Approximate values from a learned model for known or invented materials (not simulated directly).

crystal, space group, functional, remark, result
Rh4Pd2Cu8Ca3, "C2/m, no. 12", ML-DFT (r2SCAN), -, shear modulus of elasticity 46 GPa
amorphous Si86Al10N4 at 2.417 g/cm³, -, ML-DFT (r2SCAN), a learned potential made the glass, dielectric constant κ (static) 17